Estimated by a model fitted to DFT

## monoclinic Cu6Sn5(100) deposited on cubic Mo3Ge(110)
ML-predicted r²SCAN+rVV10 results
ideal work of separation: 3.6 J m-2

## cubic Cs2TeBr6(111) deposited on cubic ZnSe(111)B
ML-predicted r²SCAN+rVV10 results
ideal work of separation: 0.4 J m-2

## interface between Hf(0001) and Al2O3(100) (β-gallia type)
ML-predicted r²SCAN+rVV10 results
remark: this method failed a lab check: a work of adhesion's change between two substrates
ideal work of separation: 1.3 J m-2

## cubic antiperovskite Ca3PN(110) deposited on orthorhombic BaSiN2(010)
ML-predicted r²SCAN+rVV10 results
ideal work of separation: 0.8 J m-2

## Cmc21 WP2(010) on P63/mmc Sr(10-11)
ML-predicted r²SCAN+rVV10 results
ideal work of separation: 2 J m-2

## hexagonal MoN(11-20) deposited on α-Al(111)
ML-predicted r²SCAN+rVV10 results
ideal work of separation: 3.3 J m-2

## thortveitite-type Lu2Si2O7(010) deposited on tetragonal MgF2(101)
ML-predicted r²SCAN+rVV10 results
ideal work of separation: 0.9 J m-2

## Pm-3m SrHg(100) on I-42d CuAlSe2(110)
ML-predicted r²SCAN+rVV10 results
remark: this method failed a lab check: work of separation
ideal work of separation: 1.4 J m-2